Estimates for ideal, clean interfaces

Within estimated r²SCAN+rVV10, Fm-3m Al(100) on R-3m KErS2(0001) (remark: this method failed a lab check: work of separation) is found to have a W_sep of 0.25 J/m².

Within estimated r²SCAN+rVV10, Fm-3m Yb(110) on P-31c Ti3O(10-10) is found to have a W_sep of 1.8 J/m².

MnPt(101) grown on CoSn2(110) was studied in estimated r²SCAN+rVV10, where its W_sep equals 2.73 J/m².

Within estimated r²SCAN+rVV10, MoB2(10-11) grown on SrAg5(10-10) is found to have a W_sep of 2.53 J/m².

Within estimated r²SCAN+rVV10, Ag(110) grown on RuGa2(010) (remark: this method failed a lab check: work of separation) is found to have a W_sep of 2.72 J/m².

P4/mbm Ta3B2(110) on R-3c GaBO3(10-11) was studied in estimated r²SCAN+rVV10 (remark: this method failed a lab check: work of separation), where its W_sep equals 2.53 J/m².

Within estimated r²SCAN+rVV10, a Rh(001)/Ta-terminated Ta2AlC(0001) (211 MAX type) stack (remark: this method has passed no lab check, and failed one on pairs that react) is found to have a W_sep of 6.68 J/m².

hexagonal NbN(10-10) grown on Nb3Ge(100) was studied in estimated r²SCAN+rVV10, where its W_sep equals 2.72 J/m².